Crystal; Space group; System; Method; Remark; Result
Y15Cu4RuAu10; Pm-3m; -; ML-r2SCAN meta-GGA; -; shear elastic modulus 34 GPa
a-SiN₀.₅₆₂ (ρ = 2.782 g/cm³); -; -; ML-r2SCAN+rVV10; a learned potential made the glass; energy of formation from the elements -0.5 eV atom⁻¹
cubic ZrOS(110) deposited on cubic Cu₃NbSe₄(110); -; -; ML-r2SCAN+rVV10 with HSE06 band edges; -; VBO (ZrOS relative to Cu₃NbSe₄) -1.5 eV
stack with a mixed oxide of vanadium (50%) and holmium (50%) between amorphous SiO₂ and amorphous HfO₂; -; -; ML-r2SCAN meta-GGA; "a learned potential made the glass; this method failed a lab check; the HfO2 is largely crystalline"; change in threshold voltage -0.20 V
Cu5 La1; P6/mmm; -; ML-GGA-PBEsol; -; ρ(300 K) 22 micro-ohm cm
Sr6TeSe2S3; C2/m; -; ML-r2SCAN+rVV10; -; heat of formation -2.3 eV atom⁻¹
Pb7Cl2F12; P-6; -; ML-r2SCAN meta-GGA; -; high-frequency dielectric constant ε∞ (r2SCAN) 3.7
SrCr2S4; P21/m; (100) surface, from the bulk band edges; ML-r2SCAN+rVV10; -; ionisation energy 4.6 eV
In₀.₁₈₇₅Al₀.₈₁₂₅As₀.₁₈₇₅P₀.₈₁₂₅/AlP, strained to GaAs (001); -; -; ML-HSE06 + SOC; this method failed a lab check; CBO (AlP relative to In₀.₁₈₇₅Al₀.₈₁₂₅As₀.₁₈₇₅P₀.₈₁₂₅) -0.2 eV
Mo2 S5 Se7 Si3 W1; P2₁; -; ML-r2SCAN and r2SCAN+rVV10; -; high-frequency dielectric constant ε∞ 8
a-Sr₃₆.₉Al₁₀.₅Y₂.₅O₃₇.₆N₁₂.₅; -; -; ML-r2SCAN+rVV10; a learned potential made the glass; mass density ρm 4.3 g/cm³
P3221 SiO2(10-10) on I-42d CuInSe2(110); -; -; ML-r2SCAN+rVV10; this method failed a lab check; interfacial work of separation 1.5 J m⁻²
Ca2Y2HoLuO8; Pnma; (001) surface; ML-r2SCAN meta-GGA; 4f levels left out; ionisation energy 5.5 eV
(21̄1̄1)-oriented O5 Sr1 Zr2 surface; P3̄; from the bulk band edges; ML-r2SCAN meta-GGA; -; ionisation energy 6.4 eV
(011̄5)-oriented Pb2 Se3 surface; R3̄m; -; ML-r2SCAN+rVV10; -; WF 4.9 eV
Sb; R-3m; dilute Lu solute; ML-r2SCAN+rVV10; -; solution energy relative to the elemental solute -0.7 eV
Ge3 O8 Zr1; P1; zirconium monovacancy (V_Zr); ML-r2SCAN with HSE06 band edges; further charges may be stable; transition level ε(0/−1) measured from the VBM 2.1 eV
F2 Ni1; Fm3̄m; -; ML-r2SCAN+rVV10; without LO-TO splitting; maximum zone-center phonon frequency (no LO-TO splitting) 427 cm^-1
a-Al₁₅.₄Si₁₁.₇Ga₁₀.₅O₆₂.₃; -; -; ML-r2SCAN+rVV10; a learned potential made the glass; Young's modulus E 101 GPa
Al3 Pt2 Ti5; Cmcm; -; ML-r2SCAN meta-GGA; -; ρ(300 K) 92 micro-ohm cm
Al1 C1 Li1; P6₃mc; indium on the carbon site (In_C); an ML model of the study of a defect (r2SCAN, against HSE06's band edges); further charges may be stable; defect formation energy at mid-gap under the most favorable growth conditions 6.2 eV
(001)-oriented As1 Sc5 Te4 surface; I4/m; -; ML-RPBE; -; E_ads(H) from RPBE 0.2 eV
Ca3PbTe4; Pmmm; (100) surface; ML-r2SCAN+rVV10; -; surface energy σ 0.5 J m⁻²
Tb3Ti4Co2Ni4B2; Pmm2; -; ML-r2SCAN meta-GGA; -; ρ(300 K) 94 micro-ohm cm